1. NbRh on 3C-SiC(001): ML-r2SCAN with HSE06 band edges (remark: this method failed a lab check) n-type barrier height 0.64 eV
2. Si(110)/BePd interface: ML-r2SCAN with HSE06 band edges (remark: this method failed a lab check) n-type barrier height 0.57 eV
3. GaN(0001)/V3B2 interface: ML-r2SCAN with HSE06 band edges (remark: this method failed a lab check) n-type barrier height 0.55 eV
4. GaP(001)/VNi3 interface: ML-r2SCAN with HSE06 band edges (remark: this method failed a lab check) n-type barrier height 1.23 eV
5. NbSn2 on Si(110), with segregated C: ML-r2SCAN with HSE06 band edges (remark: this method failed a lab check) n-type barrier height 0.52 eV
6. VSi2 on InGaAs2(110): ML-r2SCAN with HSE06 band edges (remark: this method failed a lab check) n-type barrier height -0.12 eV
7. AlAs(001)/TiCr2 interface: ML-r2SCAN with HSE06 band edges (remark: this method failed a lab check) n-type barrier height 0.84 eV
8. 3C-SiC(110)/AuPb2 interface: ML-r2SCAN with HSE06 band edges (remark: this method failed a lab check) n-type barrier height 0.59 eV
9. AlGaN2(000-1)/RhSi interface: ML-r2SCAN with HSE06 band edges (remark: this method failed a lab check) n-type barrier height 1.53 eV
10. RhSb on InAlAs2(110): ML-r2SCAN with HSE06 band edges (remark: this method failed a lab check) n-type barrier height 0.64 eV
11. InGaAs2(001)/RhGa interface: ML-r2SCAN with HSE06 band edges (remark: this method failed a lab check) n-type barrier height 0.00 eV
12. α-Ga2O3(11-20)/CaAl2 interface: ML-r2SCAN with HSE06 band edges (remark: this method failed a lab check) n-type barrier height 0.12 eV
13. BeTe(110)/ScIr2 interface: ML-r2SCAN with HSE06 band edges (remark: this method failed a lab check) n-type barrier height 1.58 eV
14. c-BN(001)/TiC interface: ML-r2SCAN with HSE06 band edges (remark: this method failed a lab check) n-type barrier height 2.46 eV
15. YZn on BeTe(110): ML-r2SCAN with HSE06 band edges (remark: this method failed a lab check) n-type barrier height 1.15 eV
16. AuSn on AlN(10-10): ML-r2SCAN with HSE06 band edges (remark: this method failed a lab check) n-type barrier height 2.72 eV
17. Si(111)/ScPd2Ga interface, with W segregation: ML-r2SCAN with HSE06 band edges (remark: this method failed a lab check) n-type barrier height 0.42 eV
18. α-Ga2O3(0001)/CoSi2 interface: ML-r2SCAN with HSE06 band edges (remark: this method failed a lab check) n-type barrier height 0.60 eV
19. AlN(000-1)/C49-TiSi2 interface: ML-r2SCAN with HSE06 band edges (remark: this method failed a lab check) n-type barrier height 2.27 eV
20. Ta2AlC on AlGaAs2(110): ML-r2SCAN with HSE06 band edges (remark: this method failed a lab check) n-type barrier height 0.53 eV
21. c-BN(001)/NiBi2 interface: ML-r2SCAN with HSE06 band edges (remark: this method failed a lab check) n-type barrier height 2.91 eV
22. GaAs(001)/TaMoN interface: ML-r2SCAN with HSE06 band edges (remark: this method failed a lab check) n-type barrier height 0.63 eV
23. LaPb3 on ZnTe(110): ML-r2SCAN with HSE06 band edges (remark: this method failed a lab check) n-type barrier height 0.90 eV
24. PtCoO2 on GaN(10-10): ML-r2SCAN with HSE06 band edges (remark: this method failed a lab check) n-type barrier height 1.47 eV